ML-r2SCAN+rVV10 gives a dilute As solute in Sb (R-3m) a heat of solution with respect to the pure elemental solute of 0.11 eV.

ML-r2SCAN gives monoclinic Te$_{15}$CdB$_{16}$ (Cm, #8) a ΔH$_{f}$ of 0.07 eV per atom.